Output of a DFT surrogate (not simulated directly).

Formula; Space group; System; Functional; Result
Ni17Se15 (1 1 1); Pm-3m, cubic; -; ML-DFT-r2SCAN; adsorption energy E_ads of C at the r2SCAN level 3.27 eV
AsC2SbV4 (10-10); P-6m2, hexagonal; -; an ML model of the study of adsorption in HSE06+D4 (starting from r2SCAN's structures); energy of adsorption of carbon from D4-corrected HSE06 2.53 eV
Ca3Tl; P63/mmc; (10-10) surface; ML-RPBE; RPBE adsorption energy of HCOO -3.30 eV
BaO8P2Si (10-14); R-3m, rhombohedral; -; ML-RPBE; RPBE ΔE_ads(*N) 2.75 eV
Co2Cr9Mn4N3 (01-12); R-3, rhombohedral; -; an ML model of the study of adsorption in HSE06+D4 (starting from r2SCAN's structures); OH adsorption energy (HSE06+D4) -1.54 eV
HgSc2Se4; Fd-3m; (100) surface; ML-RPBE; RPBE ΔE_ads(*N) 1.70 eV
Fe3Zn4; C2/m; (001) surface; ML-RPBE; RPBE ΔE_ads(*O) 0.11 eV
As2MoTi (0 0 1); Pmc2_1, orthorhombic; -; ML-DFT-r2SCAN; ΔE_OH* (r2SCAN) -1.66 eV
sodium indate (3 1 2); I4/mcm, tetragonal; -; ML-DFT-r2SCAN; adsorption energy E_ads of O at the r2SCAN level 2.71 eV
Ge9Ni11Tb2Zr3 (21-31); R-3, rhombohedral; -; ML-RPBE; RPBE adsorption energy of HCOO -2.39 eV
Mn4SiV3 (13-41); R-3m, rhombohedral; -; ML-RPBE; RPBE ΔE_ads(*H) -0.72 eV
AlTa2Zn (1 0 0); Fm-3m, cubic; -; ML-DFT-r2SCAN; ΔE_H2O* (r2SCAN) -0.69 eV
AmBi2CuO4Br2; C222; (010) surface; ML-RPBE; RPBE ΔE_ads(*C) 4.54 eV
AlPdPt2 (1 1 1); P4/mmm, tetragonal; -; ML-RPBE; RPBE adsorption energy of OH -0.07 eV
O7Sr3Zr2 (0 0 1); I4/mmm, tetragonal; -; ML-DFT-r2SCAN; adsorption energy E_ads of H at the r2SCAN level 0.95 eV
DyInGa2; R-3m; (0001) surface; ML-RPBE; RPBE ΔE_ads(*H) 0.12 eV